## BiScAl$_2$O$_6$ (C2/c), (001) face, from the bulk band edges
ML-hybrid DFT (HSE06) results
CBM depth below vacuum: 2.03 eV